Compound; Symmetry; Functional; Remark; Result
C4H7Al3FN2O12P3; P-1; ML-r2SCAN+rVV10; -; estimated least direct gap 4.86 eV
Pd5Zn4In; P4/mmm; ML-r²SCAN; -; plasmonic quality −ε1/ε2 at 633 nm 1.09
amorphous Zn81Mg19 oxide; -; ML-r2SCAN+rVV10; a learned potential made the glass; mean coordination of the cations 4.09
Ba2Cu2Hg2S5; C2/m; ML-r²SCAN; -; electron polaron binding 26 meV
Sc3Zr2PbB8Au; P3m1, #156; ML-r²SCAN; -; density 7.24 g/cm³
TiMn2V3Cd2O14; Pbca, #61; ML-r2SCAN+U; -; mean field temperature 71 K
Ba3S2O9; P63/mmc, #194; ML-HSE06; -; birefringence 0.017
Na2Ca3(P2O7)2; P-1, #2; ML-HSE06; -; birefringence 0.020
Na5GaF8; C2/m, #12; ML-r2SCAN shifted to the HSE06 gap; -; onset of direct absorption at 10 per μm 8.99 eV
Y2Te3; C2/m, #12; ML-r2SCAN+rVV10; -; estimated least direct gap with spin-orbit coupling 1.22 eV
CsMn(CO3)F; P-6c2; ML-HSE06; -; birefringence 0.104
PbBiAlTiO6; P21/c, #14; ML-r2SCAN+U; -; formation energy with spin-orbit coupling -2.34 eV/atom